Estimates, from a fitted model

Columns: ML-estimated highest phonon frequency [cm-1]; ML-estimated formation enthalpy per atom [eV/atom]; ML-estimated mean atomic volume [Å³]; ML-estimated Hill shear modulus [GPa]; ML-estimated total thermal conductivity [W/(cm K)]
F2 = 1108 -0.22 15.15 3.52 0.0233
Ga3 Mg1 Yb2 (P6₃/mmc, No. 194) = 240 -0.51 21.6 35.2 0.151
Rb2Na2ScFeF10 = 559 -3.28 15.19 22.9 0.0170
P₀.₉₉₅₈Se₀.₀₀₄₂ = 479 -0.03 20.1 20.0 0.219
Mg2 O7 Pr1 Sr2 Tl1 = 619 -2.77 13.72 64 0.0170
Fe5 Lu3 O12 = 728 -2.56 11.62 74 0.058
Al1 H8 K1 N4 = 3403 -0.50 10.06 15.5 0.0206
C1 N6 Sc2 Si4 = 1055 -1.41 10.80 126 0.109